Surrogate-model predictions

## hexagonal NiSb(10-10)/cubic ScAs(100)
ML-estimated r²SCAN+rVV10 results
work of interfacial separation: 0.7 J/m^2

## tetragonal CrO<sub>2</sub>(100)/β-Mo<sub>2</sub>N(001)
ML-estimated r²SCAN+rVV10 results
work of interfacial separation: 2.9 J/m^2

## rhombohedral Ni<sub>3</sub>C(10-14)/cubic Ar(110)
ML-estimated r²SCAN+rVV10 results
remark: this method failed a lab check: work of separation
work of interfacial separation: 0.2 J/m^2

## SiO<sub>2</sub>(101) (P4<sub>1</sub>2<sub>1</sub>2)/rhombohedral MgPdF<sub>6</sub>(0001)
ML-estimated r²SCAN+rVV10 results
work of interfacial separation: 1.2 J/m^2